Calculated results with some random noise added

When the O-on-C substitution and the O_C substitutional defect on neighbouring sites in C in Fd-3m is calculated with approximate HSE06, the location of ε(+1/0) above the valence band edge is 2.17 eV.
We ran approximate HSE06 on N occupying one O site adjacent to a single La atom replacing Hf in HfZrO4 in Pc (an ordered alloy) and found that its (0/-2) level measured from the valence band maximum is 2.53 eV.
When the Sr_La-V_Al complex in rhombohedral LaAlO3 is calculated with approximate HSE06 (remark: the host may rearrange around Sr_La–v_Al(0)), the ε(0/-4) referenced to the valence band edge is 0.98 eV.
We ran approximate HSE06 on a vacant N site and Be on the B sublattice on neighbouring sites in h-BN in P63/mmc and found that its ε(+2/0) above the valence band maximum is -0.31 eV.